Surrogate-model predictions for possibly hypothetical materials (not simulated directly).

Task: estimate the ML-r2SCAN+rVV10 result for 1L MoTe₂ in contact with Mo(110).
Answer: unrelaxed work of separation W_sep 1.6 J/m^2

Task: estimate the ML-r2SCAN+rVV10 result for 1L arsenene in contact with PtTe.
Answer: unrelaxed work of separation W_sep 0.3 J/m^2

Task: estimate the ML-r2SCAN+rVV10 result for 1L PtTe₂ in contact with Nb(110).
Answer: unrelaxed work of separation W_sep 2.0 J/m^2

Q: What does ML-r2SCAN+rVV10 give for monolayer Bi2Te3 on VTe2?
A: The unrelaxed work of separation W_sep is 0.3 J/m^2.

Task: estimate the ML-r2SCAN+rVV10 result for 1L WSi₂N₄ in contact with Td-WTe₂.
Answer: unrelaxed work of separation W_sep 0.3 J/m^2

Task: estimate the ML-r2SCAN+rVV10 result for 1L antimonene in contact with Ga(010).
Answer: unrelaxed work of separation W_sep 1.0 J/m^2

Task: estimate the ML-r2SCAN+rVV10 result for monolayer ZrS3 on Rh(100).
Answer: unrelaxed work of separation W_sep 3.6 J/m^2

Q: What does ML-r2SCAN+rVV10 give for 1L MoSe₂ in contact with VS₂?
A: The unrelaxed work of separation W_sep is 0.4 J/m^2.

Task: estimate the ML-r2SCAN+rVV10 result for 1L Bi₂Te₃ in contact with AuAl₂(111).
Answer: unrelaxed work of separation W_sep 0.7 J/m^2

Task: estimate the ML-r2SCAN+rVV10 result for 1L HfS₂ in contact with Ir(100).
Answer: unrelaxed work of separation W_sep 2.0 J/m^2

Q: What does ML-r2SCAN+rVV10 give for 1L ZrSe₂ in contact with V(110)?
A: The unrelaxed work of separation W_sep is 2.5 J/m^2.

Q: What does ML-r2SCAN+rVV10 give for 1L h-BN in contact with In(101)?
A: The unrelaxed work of separation W_sep is 0.3 J/m^2.

Q: What does ML-r2SCAN+rVV10 give for monolayer BiOI on CuZn(110)?
A: The unrelaxed work of separation W_sep is 0.3 J/m^2.

Task: estimate the ML-r2SCAN+rVV10 result for 1L PtS₂ in contact with VSe₂.
Answer: unrelaxed work of separation W_sep 0.3 J/m^2

Q: What does ML-r2SCAN+rVV10 give for monolayer Bi2Te3 on TiS2?
A: The unrelaxed work of separation W_sep is 0.3 J/m^2.

Q: What does ML-r2SCAN+rVV10 give for monolayer GeS on 1T-TaSe2?
A: The unrelaxed work of separation W_sep is 0.3 J/m^2.

Q: What does ML-r2SCAN+rVV10 give for 1L antimonene in contact with NiSi₂(111)?
A: The unrelaxed work of separation W_sep is 0.8 J/m^2.

Task: estimate the ML-r2SCAN+rVV10 result for monolayer phosphorene on Cu(110).
Answer: unrelaxed work of separation W_sep 1.7 J/m^2

Task: estimate the ML-r2SCAN+rVV10 result for monolayer SnO on Sb(0001).
Answer: unrelaxed work of separation W_sep 0.2 J/m^2

Q: What does ML-r2SCAN+rVV10 give for 1L antimonene in contact with Ag(110)?
A: The unrelaxed work of separation W_sep is 0.9 J/m^2.

Task: estimate the ML-r2SCAN+rVV10 result for 1L WS₂ in contact with TiS₂.
Answer: unrelaxed work of separation W_sep 0.3 J/m^2

Task: estimate the ML-r2SCAN+rVV10 result for monolayer MoSi2N4 on HfSiS.
Answer: unrelaxed work of separation W_sep 0.3 J/m^2

Task: estimate the ML-r2SCAN+rVV10 result for 1L InSe in contact with Pd(110).
Answer: unrelaxed work of separation W_sep 1.4 J/m^2

Q: What does ML-r2SCAN+rVV10 give for 1L ZrSe₂ in contact with Au(110)?
A: The unrelaxed work of separation W_sep is 0.8 J/m^2.